In place of calculations or measurements, all entries below give a machine-learned model's estimate of what the named method would yield. Some random noise has been added.

With ML-estimated r2SCAN, the segregation energy per atom (most stable interface position minus a position inside the semiconductor) for interstitial Hf at the interface that SiGe(001) forms with Zr2Ni (remark: an idealized interface) is -2.2 eV.
Using ML-estimated HSE06, we find that the pair binding energy for the Ge-on-Cd substitution and a single Sc interstitial side by side in CdTe (F-43m) (remark: all defects neutral) is about 0.6 eV.
The ML-estimated r2SCAN number for the segregation energy (energy change on moving the dopant from inside the semiconductor to its most stable interface site) of the Ir2Si/Ge(110) interface with a substitutional Mg atom (remark: an idealized interface) is -2.12 eV.
Based on ML-estimated r2SCAN, the segregation energy per atom (most stable interface position minus a position inside the semiconductor) for the Yb3Ge5/Ge(001) heterointerface hosting Ga substituting for Ge (remark: an idealized interface) is estimated at -0.8 eV.
Method: ML-estimated HSE06; property: defect-pair binding energy; structure: one N atom in place of a host Se atom adjacent to Te on the Se sublattice in monolayer MoSe2 (remark: all defects neutral); value: about 0.8 eV.
With the ML-estimated r2SCAN+rVV10 functional, the relaxed work of separation for the Ni(001)/BiOCl(001) (matlockite structure) junction incorporating S at a dose of 9.3e14 cm^-2 (remark: this method failed a lab check: a work of adhesion's change between two substrates) works out to about 0.4 J/m2.
ML-estimated r2SCAN+rVV10 puts the relaxed work of separation (cost per unit area of detaching the film, with the impurity on the more favourable face) for the NiAl(110)/fluorite-type CoSi2(110) interface after the addition of S at 12.5 atoms per nm² (remark: this method has passed no lab check, and failed one on pairs that react) at about 1.06 J/m2.
Density functional theory with ML-estimated HSE06 puts the pair dissociation energy (energy needed to split the neutral pair into isolated neutral defects) for an interstitial Li atom immediately neighbouring the Si_Te substitutional defect in zinc-blende CdTe at 1.3 eV.
